Rough figures, taken from calculations and perturbed at random.

Approximate r2SCAN+rVV10 with HSE06 band edges puts the valence band step from ScOBr to SnSe<sub>2</sub> for a vertical ScOBr/SnSe<sub>2</sub> heterostructure of monolayers (remark: this method failed a lab check: barrier for holes) at about 1.70 eV.
Property: electron Schottky barrier shift Δφ<sub>Bn</sub>; system: the As-for-Ge substitution on the amorphous side of the Ti<sub>0.33</sub>(Si,Ge)0.67/Si<sub>0.5</sub>Ge<sub>0.5</sub> junction (sample 2, site 5, local environment: 5 Ti, 1 Ge, 1 Si); approximate r2SCAN (VASP, unrelaxed, cells: 4, k points: 2) value: about 0.1 eV.
The approximate hybrid DFT (HSE06) number for the segregation energy from bulk Si of Cu in an interfacial interstitial site of the Si<sub>0.75</sub>Ge<sub>0.25</sub>/Si(001) heterostructure (areal density 1.69 × 10¹⁴ cm⁻²) (remark: the alloy is an ordered stand-in) is about -0.07 eV.
For a lanthanum–copper defect pair (La<sub>Al</sub>–Cu<sub>i</sub>) in sapphire (Al<sub>2</sub>O<sub>3</sub>), the metastable (0/+) charge transition level above the VBM at the approximate DFT (r2SCAN) level of theory is about 6.23 eV.
As for Sn_i in the a-Ti<sub>0.50</sub>Si<sub>0.50</sub> layer of a contact to Si (site 1, coordination 4 Ti + 5 Si, sample 23), the energy of segregation from the bulk with approximate r2SCAN (Ansatz, unrelaxed, spin orbit: False) comes out at about 0.8 eV.
For an aluminum–oxygen defect pair (Al<sub>Si</sub>–O<sub>i</sub>) in β-Si<sub>3</sub>N<sub>4</sub>, the approximate hybrid DFT (HSE06) metastable (2-/-) charge transition level above the VBM is about 3.09 eV.
Method: approximate hybrid DFT (HSE06); property: pair binding energy (positive if bound) for P<sub>Si</sub><sup>-</sup> + O<sub>i</sub><sup>2-</sup> -> (P<sub>Si</sub>-O<sub>i</sub>)<sup>3-</sup>; structure: a phosphorus–oxygen defect pair (P<sub>Si</sub>–O<sub>i</sub>) in β-Si<sub>3</sub>N<sub>4</sub> (remark: the host may rearrange around P_Si–O_i(-3); the host may rearrange around O_i(-2)); value: 0.5 eV.
With approximate hybrid DFT (HSE06), the valence band step from GaAs to Al<sub>0.25</sub>Ga<sub>0.75</sub>As for the Al<sub>0.25</sub>Ga<sub>0.75</sub>As-on-GaAs(001) heterointerface is -0.12 eV.
The predicted energy of segregation from the bulk for B_Si in the film at the a-Ti<sub>0.50</sub>Si<sub>0.50</sub>/Si interface (sample 17, site 10, neighbors: 6 Ti, 1 Si), using approximate r2SCAN (Ansatz, on VASP's structure), is -0.73 eV.
Result for a-Ti<sub>0.62</sub>Si<sub>0.38</sub>/Si (contact sample 1, dopant: In_Si, plane 3, site 4, NN: 4 Si), approximate r2SCAN (VASP, relaxed, spin orbit: False) level, energy of segregation from the bulk: about -0.8 eV.
Note on the Si-on-Si<sub>0.75</sub>Ge<sub>0.25</sub>(001) heterojunction with Be incorporated on an interfacial Ge or Si lattice site (areal density 1.66 × 10¹⁴ cm⁻²) (remark: the alloy is an ordered stand-in): relative energy (Si-site substitution in the 6th Si<sub>0.75</sub>Ge<sub>0.25</sub> atomic layer vs. main interfacial site) with approximate DFT (r2SCAN) is -0.06 eV.
Approximate r2SCAN+rVV10 with HSE06 band edges | a vertical HfNI/MoSeS heterostructure of monolayers (remark: this method failed a lab check: barrier for holes) | valence band step from HfNI to MoSeS | -1.0 eV
For a zinc–zirconium defect pair (ZnGa–ZrGa) in monoclinic Ga<sub>2</sub>O<sub>3</sub>, we find the approximate hybrid DFT (HSE06) pair binding energy (positive if bound) for Fermi energy at mid-gap to be about 1.1 eV.
The approximate r2SCAN+rVV10 with HSE06 band edges valence band step from In<sub>2</sub>O<sub>3</sub> to Ba<sub>2</sub>ZnBi<sub>2</sub> for orthorhombic Ba<sub>2</sub>ZnBi<sub>2</sub>(010)/cubic In<sub>2</sub>O<sub>3</sub>(100) is 3.43 eV.
